Neural-network predictions for possibly hypothetical materials (not calculations)

ML-DFT-HSE06 gives S₂SeTb₂ [Immm, No. 71] (remark: 4f levels left out) an estimated electronic band gap of 2.8 eV.

ML-r2SCAN with HSE06 band edges gives a film of NbRh on Si(110), with H segregation (remark: this method failed a lab check) an n-type Schottky barrier height of 0.5 eV.

ML-r2SCAN+rVV10 gives amorphous Ta₀.₇₄Y₀.₂₆O₂.₂₄ (remark: a learned potential made the glass) an elastic modulus of 96 GPa.

ML-DFT-r2SCAN gives Co3Pd5S2 [P1] a bulk modulus K of 139 GPa.

ML-r2SCAN+rVV10 gives Bi₂ClScSe₄ [C2/m, No. 12] an estimated electronic band gap of 1.5 eV.

ML-DFT-r2SCAN gives Cs3CaSc2Ag3 [P4/mmm] a bulk modulus K of 14 GPa.

ML-r2SCAN+rVV10 predicts that the Al(111)–GeO₂(101) (rutile structure) interface (remark: this method failed a lab check) has an interfacial work of separation of 2.2 J m⁻².

ML-DFT-r2SCAN gives amorphous SiO₂/HfO₂ with a mixed-oxide dipole layer (50% Li, 50% Mo) (remark: a learned potential made the glass; this method failed a lab check; the HfO2 is largely crystalline) a change in threshold voltage of -0.76 V.

ML-DFT-PBEsol gives Ta2FeGeO6 [Pbcm] an estimated electronic band gap of 0.1 eV.

ML-r2SCAN+rVV10 predicts that the Cu(001)–CaWO₄(112) (scheelite type) interface (remark: this method failed a lab check) has an interfacial work of separation of 0.7 J m⁻².

ML-r2SCAN+rVV10 predicts that AsS₃Tl₃ [R3m, No. 160] has an effective mass (holes) of 0.7 m_0.

ML-DFT-r2SCAN gives Ba6Sr2Ca3 [C2/m] an E_form of 0.0 eV/atom.

ML-DFT-HSE06 predicts that Ag₂CaS₄Si [P1, No. 1] has an estimated electronic band gap of 2.3 eV.

ML-DFT-r2SCAN gives amorphous W₀.₈Hf₀.₁₂Ta₀.₀₈ (remark: a learned potential made the glass) a ΔE_f of 0.3 eV/atom.

ML-DFT-r2SCAN predicts that amorphous Te₀.₅Ti₀.₃₈Sc₀.₁₂O₁.₉₄ (remark: a learned potential made the glass) has an estimated band gap (tail states included) of 2.5 eV.

ML-r2SCAN+rVV10 gives MgSiAs₂(100) with a MgBr₂(0001) overlayer (remark: this method failed a lab check) an interfacial work of separation of 0.2 J m⁻².

ML-DFT-r2SCAN predicts that Sc5HfPd4 [P4/mmm] has a plasma energy ħω_p of 4.5 eV.

ML-DFT (LDA) gives the (170) surface of Zr2CuGe4 [Cmcm] a specific surface energy of 1.7 J m⁻².

ML-DFT-r2SCAN gives Ag₇Ga₇MgP₁₂Te₄W [P1, No. 1] an E_form of -0.2 eV/atom.

ML-DFT-r2SCAN predicts that the neutral point defect v_La in sodium lanthanum disulfide (NaLaS₂) [I4₁/amd, No. 141] (under lanthanum-rich conditions) has a defect formation energy of 9.8 eV.

ML-r2SCAN+U and HSE06 gives Ca₄Mn₄O₁₆Se₃Te [P1, No. 1] an electronic dielectric constant of 3.5.

ML-DFT-HSE06 predicts that the (001) surface of Tb4N2Se3 [C2/m] (from the bulk band edges) (remark: 4f levels left out) has a VBM depth below vacuum of 5.9 eV.

ML-DFT-r2SCAN gives TaMoN on InGaAs2(001) an interfacial energy of 0.4 J m⁻².

ML-DFT-r2SCAN gives Cd₆HfO₈ [Fm3̄m, No. 225] an effective mass (holes) of 1.3 m_0.